This document contains no calculations or measurements, only machine-learned estimates of what each named method would give. Some random noise has been added.

The best-site segregation energy (interface minus semiconductor interior) for La5Si3 on Si(001) with Hf at an interstitial site at the interface (remark: an idealized interface), according to ML-predicted r2SCAN, is -1.7 eV.
This section concerns the nearest-neighbour pair of Pd occupying one Hf site and a single Sc interstitial in HfO2 (P21/c), whose binding energy (drop in energy from two distant neutral defects to one neutral pair) in ML-predicted HSE06 is 7.3 eV.
The entry for an overlayer of Bi(0001) on Al-ended 211 MAX-type Nb2AlC(0001) with Cl at 0.43 monolayer coverage at the buried interface (remark: this method has passed no lab check, and failed one on pairs that react) records the ML-predicted r2SCAN+rVV10 work of adhesion (energy per area to part the interface into relaxed surfaces, leaving the impurity where the energy is lower) as 0.7 J/m².
In the ML-predicted r2SCAN description of one Cr atom in an interstitial position placed at the amorphous Zr0.9Y0.1O1.95-on-Si(001) interface (remark: an idealized interface; a learned potential made the glass), the segregation energy per dopant atom is 0.06 eV.
Question: For one N atom in an interstitial position directly beside interstitial Zn in wurtzite AlN, what is the neutral-state binding energy in ML-predicted HSE06? Answer: 3.8 eV.
The ML-predicted HSE06 data give the pairwise binding energy for a substitutional Sr atom immediately neighbouring a single Mn atom replacing Ge in Ge (Fd-3m) (remark: all defects neutral) as about 1.6 eV.
We report the ML-predicted r2SCAN relaxed separation work (lower of the values for leaving the impurity on the film or on the substrate) for the RuAl(110)-on-W2C(111) (ζ-Fe2N structure) interface carrying 6.8 atoms of O per square nanometre (remark: not checked against measurements) as about 1.9 J/m².
With exchange and correlation described by ML-predicted r2SCAN, the relaxed separation work for the Cu(001)-on-W5Si3(101) (W5Si3 structure) interface carrying an amount of P equivalent to 0.62 ML (remark: not checked against measurements) is 1.7 J/m2.
Within ML-predicted HSE06, the attachment energy (one extra neutral interstitial joining a neutral cluster, positive if bound) for the In3V complex in germanium after capturing Pd at an interstitial site comes to 1.8 eV.
